Machine-learning estimates, not calculations

{"formula": "film of hexagonal Ti (101̄0) on MAX-phase Ti₂AlN (101̄0)", "xc": "surrogate r²SCAN+rVV10", "W_sep [J/m²]": 3.2}
{"formula": "film of hexagonal Tm (101̄0) on hexagonal LaCu₂ (0001)", "xc": "surrogate r²SCAN+rVV10", "W_sep [J/m²]": 2.9}
{"formula": "Co (0001) in contact with TiSi₂ (111) (C49 type)", "xc": "surrogate r²SCAN+rVV10", "remark": "this method has passed no lab check, and failed one on pairs that react", "W_sep [J/m²]": 3.9}
{"formula": "C2/c Li3TaO4(001) on I-4 Cu2ZnGeTe4(100)", "xc": "surrogate r²SCAN+rVV10", "W_sep [J/m²]": 0.3}
{"formula": "Sr (001) in contact with Co2Si-type Ni₂Si (100)", "xc": "surrogate r²SCAN+rVV10", "remark": "this method has passed no lab check, and failed one on pairs that react", "W_sep [J/m²]": 2.1}
{"formula": "film of cubic BaMoO₃ (110) on cubic Ir (110)", "xc": "surrogate r²SCAN+rVV10", "W_sep [J/m²]": 2.1}
{"formula": "P4/mmm MnIr(110) on I-42d CuGaSe2(110)", "xc": "surrogate r²SCAN+rVV10", "remark": "this method failed a lab check: work of separation", "W_sep [J/m²]": 2.1}
{"formula": "film of B2 PrMg (110) on hexagonal K₃P (0001)", "xc": "surrogate r²SCAN+rVV10", "remark": "this method failed a lab check: work of separation", "W_sep [J/m²]": 0.4}
{"formula": "film of marcasite-type NiSb₂ (010) on monoclinic TaSb₂ (001)", "xc": "surrogate r²SCAN+rVV10", "W_sep [J/m²]": 2.1}
{"formula": "film of monoclinic Sr₂Ru₃O₁₀ (100) on hexagonal Pd₂Si (0001)", "xc": "surrogate r²SCAN+rVV10", "W_sep [J/m²]": 1.8}
{"formula": "film of orthorhombic PtGe₂ (110) on tetragonal SnO (001)", "xc": "surrogate r²SCAN+rVV10", "remark": "this method failed a lab check: work of separation", "W_sep [J/m²]": 0.4}
{"formula": "P-4m2 AlGaAs2(001) [zincblende (100)] on Fm-3m CaS(100)", "xc": "surrogate r²SCAN+rVV10", "W_sep [J/m²]": 0.8}
{"formula": "film of fcc Pb (100) on perovskite YScO₃ (100)", "xc": "surrogate r²SCAN+rVV10", "remark": "this method failed a lab check: work of separation", "W_sep [J/m²]": 0.6}
{"formula": "film of rhombohedral RbLaSe₂ (0001) on tetragonal SnO₂ (101)", "xc": "surrogate r²SCAN+rVV10", "W_sep [J/m²]": 0.4}
{"formula": "film of cubic NiMnSb (110) on fcc Pd (110)", "xc": "surrogate r²SCAN+rVV10", "W_sep [J/m²]": 3.6}
{"formula": "film of 4H SiC (0001)B on monoclinic V₂O₅ (001)", "xc": "surrogate r²SCAN+rVV10", "W_sep [J/m²]": 1.6}
{"formula": "film of orthorhombic Ir₂Si (001) on orthorhombic AlInN₂ (110) [wurtzite (10-10)]", "xc": "surrogate r²SCAN+rVV10", "remark": "this method failed a lab check: work of separation", "W_sep [J/m²]": 2.4}
{"formula": "film of orthorhombic CuTe (001) on tetragonal Zr₂Ni (110)", "xc": "surrogate r²SCAN+rVV10", "W_sep [J/m²]": 2.1}
{"formula": "R-3 CaPtF6(01-12) on P-4m2 Ga2AsP(100) [zincblende (110)]", "xc": "surrogate r²SCAN+rVV10", "W_sep [J/m²]": 0.6}
{"formula": "film of orthorhombic HfSi (210) on D022 NbGa₃ (112)", "xc": "surrogate r²SCAN+rVV10", "W_sep [J/m²]": 2.8}
{"formula": "film of cubic V₃Sb (111) on hexagonal Ru (0001)", "xc": "surrogate r²SCAN+rVV10", "W_sep [J/m²]": 5.2}
{"formula": "film of fcc Au (110) on cubic GaN (100)", "xc": "surrogate r²SCAN+rVV10", "remark": "this method failed a lab check: work of separation", "W_sep [J/m²]": 2.3}
{"formula": "TiAl (101) in contact with Y-terminated aluminium diboride-type YB₂ (0001)", "xc": "surrogate r²SCAN+rVV10", "remark": "this method has passed no lab check, and failed one on pairs that react", "W_sep [J/m²]": 2.6}
{"formula": "film of cubic TiIr₃ (100) on tetragonal SrHBr (001)", "xc": "surrogate r²SCAN+rVV10", "remark": "this method failed a lab check: work of separation", "W_sep [J/m²]": 0.5}